Estimated by a model fitted to DFT

gallium mononitride, F_N–P_Ga / ML-predicted hybrid DFT (HSE06) (remark: shallow levels aren't counted) / transition level ε(0/2+) measured from the VBM 2.76 eV